Learned estimates of DFT results for real and hypothetical materials.

With ML-r²SCAN, we obtain for a neutral vacant germanium site (Va_Ge) in Zr7V21Co3Cu7Ge7Ru35 (I-4) (Ge-rich) a defect formation enthalpy ΔH_f of 3.26 eV.
With ML-r2SCAN+rVV10, we obtain for a neutral vacant gallium site (VGa) in gallium palladium germanide Ga2PdGe6 (P-31m) (Ga-rich) a defect formation enthalpy ΔH_f of 1.32 eV.
With ML-HSE, we obtain for a neutral O vacancy in SnGe(PO4)2 (C2/m) (O-rich) a defect formation enthalpy ΔH_f of 4.03 eV.
Calculations on a neutral vacant oxygen site (VO) in calcium bismuth niobium oxide Ca2BiNbO6 (Cmc21) (O-rich) with ML-HSE yield a defect formation enthalpy ΔH_f of 4.45 eV.
Calculations on a neutral O vacancy in La3Sb2Rh20O40 (Imm2) (O-rich) with ML-r²SCAN yield a defect formation enthalpy ΔH_f of 2.45 eV.
With ML-r²SCAN, we obtain for a neutral O vacancy in Ca2NiWO6 (P21/c) (O-rich) a defect formation enthalpy ΔH_f of 5.75 eV.
With ML-r²SCAN, we obtain for a neutral vacant oxygen site (VO) in radium nickel ruthenium oxide Ra3NiRu2O9 (P63/mmc) (O-rich) a defect formation enthalpy ΔH_f of 3.61 eV.
Calculations on a neutral vacant oxygen site (VO) in lanthanum copper tin oxide La3CuSnO7 (P63) (O-rich) with ML-r²SCAN yield a defect formation enthalpy ΔH_f of 3.55 eV.